Calculated results with some random noise added

Hf0.5Zr0.5O2 in hafnia's polar orthorhombic form, with Hf and Zr in alternate (001) planes, C on O's site next to Ti on Hf's site
functional: approximate HSE06
remark: the host may rearrange around C_O–Ti_Hf(+4)
transition level above valence band (+4/+2): 3.48 eV

baddeleyite-type HfO2, nitrogen substituting for oxygen next to niobium substituting for hafnium
functional: approximate HSE06
-1/-2 charge-state transition energy above the VBM: 4.57 eV

β-Ga2O3, Li at an interstitial site in the first coordination shell of substitutional S on the O site
functional: approximate HSE06
remark: S_O–Li_i(+5) may not be converged
transition level above valence band (+5/+3): 0.88 eV

α-quartz SiO2, P_Si substitution
functional: approximate HSE06
+1/-1 level relative to the VBM: 5.93 eV